{"compound": "amorphous BaTiO3 on GaN", "method": "ML-r²SCAN with hybrid band edges", "remark": "a learned potential made the glass; this method failed a lab check", "conduction band offset (insulator relative to the semiconductor) [eV]": 1.84}
{"compound": "a-Ti0.7Ta0.3O1.56N0.39/4H-SiC heterojunction", "method": "ML-r²SCAN with hybrid band edges", "remark": "a learned potential made the glass; this method failed a lab check", "conduction band offset (insulator relative to the semiconductor) [eV]": -0.61}
{"compound": "a-Ga2Zn2O5/4H-SiC heterojunction", "method": "ML-r²SCAN with hybrid band edges", "remark": "a learned potential made the glass; this method failed a lab check", "conduction band offset (insulator relative to the semiconductor) [eV]": -1.35}
{"compound": "a-Ho0.6Sc0.4O1.29N0.14/ML WS2 heterojunction", "method": "ML-r²SCAN with hybrid band edges", "remark": "a learned potential made the glass; this method failed a lab check; 4f levels left out", "conduction band offset (insulator relative to the semiconductor) [eV]": 2.85}